Neural-network predictions (not simulated directly).

Ge20Te70Se10 glass by ML-r2SCAN+rVV10 (remark: a learned potential made the glass) -> formation energy 0.05 eV/atom
amorphous Fe43Hf32Y25 oxynitride with 50% N by ML-r2SCAN+rVV10 (remark: a learned potential made the glass) -> formation energy -2.13 eV/atom
Sb7Te93 glass by ML-r2SCAN+rVV10 (remark: a learned potential made the glass) -> formation energy 0.11 eV/atom
Si0.75Sr0.25O0.912N0.559 glass by ML-r2SCAN+rVV10 (remark: a learned potential made the glass) -> formation energy -2.32 eV/atom